Estimated by a model fitted to DFT

compound & method & remark & ideal work of separation [J/m^2] \\
\hline
Fm-3m TiN(100) on Cmce Ba5Sb4(100) & estimated r2SCAN+rVV10 & this method failed a lab check: work of separation & 0.79 \\
I4/mcm Hf2Si(101) on Fm-3m Ni(111) & estimated r2SCAN+rVV10 & - & 4 \\
P4/mmm PdHg(101) on P4$_2$/mnm MgF$_2$(110) & estimated r2SCAN+rVV10 & this method failed a lab check: work of separation & 0.38 \\
I-4 Zr$_3$Te(101) on I4$_1$/amd Sn(100) & estimated r2SCAN+rVV10 & - & 2.02 \\
P4/mmm CoPt(100) on Pm-3m ScAl$_3$(100) & estimated r2SCAN+rVV10 & - & 4.34 \\
Pm-3m TiTc(111) on P6/mmm FeSn(10-10) & estimated r2SCAN+rVV10 & - & 3.38 \\
Cr(110)/KBr(110) (rock salt type) & estimated r2SCAN+rVV10 & this method failed a lab check: a work of adhesion's change between two substrates & 0.51 \\
Fd-3m YNi$_2$(111) on F-43m GaP(111)B & estimated r2SCAN+rVV10 & this method failed a lab check: work of separation & 3.42 \\
Imm2 Cu$_2$SnTe$_3$(010) on Fd-3m TiW(100) [bcc (100)] & estimated r2SCAN+rVV10 & - & 2.65 \\
Pm-3m NbRh3(100) on I41/a BaMoO4(001) & estimated r2SCAN+rVV10 & this method failed a lab check: work of separation & 1.8 \\
Pm-3m FeRh(100) on I4/mcm Pt$_3$Ge(211) & estimated r2SCAN+rVV10 & - & 4.21 \\
Fm-3m Pt(111) on Immm Nb$_3$B$_4$(101) & estimated r2SCAN+rVV10 & - & 5.23 \\
Fd-3m HfW$_2$(100) on P6/mmm NbAu$_2$(11-20) & estimated r2SCAN+rVV10 & - & 4.86 \\
Fddd RuGa2(001) on Fm-3m TbN(100) & estimated r2SCAN+rVV10 & - & 1.75 \\
Ga(010) on V-ended SrVO3(001) (cubic perovskite structure) & estimated r2SCAN+rVV10 & this method has passed no lab check, and failed one on pairs that react & 0.9 \\
I4/mmm HfH$_2$(101) on I4/mcm W$_5$Si$_3$(101) & estimated r2SCAN+rVV10 & - & 3.4 \\
I4/mmm Na$_2$HgO$_2$(001) on I-4 Cu$_2$ZnSnS$_4$(001) & estimated r2SCAN+rVV10 & - & 0.78 \\
Pa-3 PdSb$_2$(100) on Fm-3m CoSi$_2$(111) & estimated r2SCAN+rVV10 & - & 1.49 \\
Im-3m V(111) on Fm-3m Cu(100) & estimated r2SCAN+rVV10 & - & 3.64 \\
Fm-3m TiC(100) on Cmcm TiSi2(001) & estimated r2SCAN+rVV10 & - & 2.35 \\
P2$_1$/c Co$_2$Al$_9$(011) on P6$_3$mc AlN(10-10) & estimated r2SCAN+rVV10 & this method failed a lab check: work of separation & 2.27 \\
RuAl(110)/BaWO$_4$(001) (scheelite type) & estimated r2SCAN+rVV10 & this method failed a lab check: a work of adhesion's change between two substrates & 0.62 \\
P6$_3$/mmc YCuO$_2$(11-22) on I-4 ZnGa$_2$Te$_4$(100) & estimated r2SCAN+rVV10 & - & 1 \\
Fe(110) on C(0001) (graphite structure) & estimated r2SCAN+rVV10 & this method failed its lab check & 0.62 \\
Fm-3m Pd(111) on R-3c TeO$_3$(0001) & estimated r2SCAN+rVV10 & this method failed a lab check: work of separation & 2.64 \\
I4/mmm TaNi$_2$(110) on Fm-3m TiC(100) & estimated r2SCAN+rVV10 & - & 3.31 \\
I-42m Cu2CdSnTe4(001) on F-43m GaN(100) & estimated r2SCAN+rVV10 & - & 2.25 \\
Fd-3m ZnAl$_2$O$_4$(110) on F-43m SiGe(110) & estimated r2SCAN+rVV10 & - & 1.62 \\
I41/amd HfSiO4(100) on F-43m BeS(111)A & estimated r2SCAN+rVV10 & - & 1.21 \\
La(111)/MgF$_2$(110) (rutile type) & estimated r2SCAN+rVV10 & this method failed a lab check: a work of adhesion's change between two substrates & 0.77 \\
Fm-3m Pt(100) on Pn-3m Cu$_2$O(110) & estimated r2SCAN+rVV10 & this method failed a lab check: work of separation & 2.46 \\
P6$_3$/mmc Sr(0001) on Fd-3m LiGa(111) & estimated r2SCAN+rVV10 & - & 1.15 \\